Approximate values: calculated results with some random noise added.

The predicted (+/0) thermodynamic transition level above the valence band edge for a Li_Al center in AlN, using approximate HSE06, is about 1.19 eV.
In this work, the Qd for diffusion of the Ta_W-Va_W complex in W at the approximate r2SCAN level is 6.06 eV.
For the bulk-to-site segregation energy of the P_Si defect coordinated to 2 Ti and 3 Si at site 2 in plane 2 of Si/a-Ti₀.₅₀Si₀.₅₀ junction sample 14, approximate r2SCAN (Ansatz, on VASP's structure) yields -0.62 eV.
Checked the approximate r2SCAN+rVV10 with HSE06 band edges ΔEc (Si₂N₂O relative to Ga₂O₃) for a Si₂N₂O(110) [Cmc2₁]/Ga₂O₃(011̄2) [R3̄c] stack and got about 2.67 eV.
For a Va_Zr center in tetragonal ZrSiO₄ (No. 141) (remark: the host may rearrange around v_Zr(0)), we find the approximate r2SCAN (0/2-) thermodynamic transition level above the valence band edge to be 1.20 eV.
Within the approximate r2SCAN approximation, the ΔE relative to the closest pair (lowest found, q = 0, d = 3.97 Å) for a nearest-neighbor C_As–Si_B pair in zinc-blende BAs takes the value 1.30 eV.
Evaluating the E_seg (relative to bulk Al₀.₅Ga₀.₅As) for Si in place of Al or Ga at the interface of Al0.5Ga0.5As on GaAs(001) (0.78×10¹⁴ per cm²) with approximate r2SCAN gives about 0.0 eV.
The approximate PBE0 value of the (2-/3-) thermodynamic transition level above the valence band edge for a nearest-neighbor Mg_Hf–Va_O pair in m-HfO₂ (remark: at or just beyond a band edge in HSE06) is about 5.88 eV.
Checked the approximate r2SCAN+rVV10 with HSE06 band edges ΦBp for P-3m1 Ta2C(01-11) on F-43m ScNiSb(110) (remark: this method failed a lab check: a barrier's change between two metals on one substrate) and got about 0.44 eV.
The approximate r2SCAN data give the (2+/+) thermodynamic transition level above the valence band edge for a nearest-neighbor Zr_Si–Cuᵢ pair in alpha-quartz SiO₂ (No. 154) as about 1.21 eV.
Note that the approximate HSE06 E_seg (relative to bulk GaN) for Sc in place of Al or Ga at the interface of AlN on GaN(0001) (2.85×10¹⁴ per cm²) is about -0.1 eV.
If you need the E_seg (relative to bulk In₀.₅Ga₀.₅P) for Cu as an interstitial at the interface of In0.5Ga0.5P on GaAs(001) (1.56×10¹⁴ per cm²), approximate HSE06 gives 0.05 eV.
Here the energy to move the dopant from the silicon interior to the Si₀.₅Ge₀.₅ interior for Ga in place of Ge or Si at the interface of Si0.5Ge0.5 on Si(001) (1.69×10¹⁴ per cm²) (remark: the alloy is an ordered stand-in) is given by approximate HSE06 as -0.26 eV.
Within the approximate HSE06 approximation, the binding energy Eb (neutral pair from neutral constituents, positive = bound) for a nearest-neighbor Ba_Hf–Ti_Hf pair in baddeleyite-type HfO₂ (remark: the host may rearrange around Ba_Hf–Ti_Hf(0); the host may rearrange around Ba_Hf(0)) takes the value about 0.82 eV.
The approximate r2SCAN with HSE06 band edges data give the ΦBp for TiGe2 on ZnTe(001) (remark: this method failed a lab check: a barrier's change between two contacts on one III–V crystal; this method failed a lab check: a barrier's change between two nitrides or other such compounds on Si or Ge) as 0.7 eV.
According to approximate r2SCAN+rVV10 with HSE06 band edges, the ΦBp for ML WSi₂N₄ on a W(100) electrode (remark: this method failed a lab check: a barrier's change between two contacts, against spectra) equals 2.35 eV.
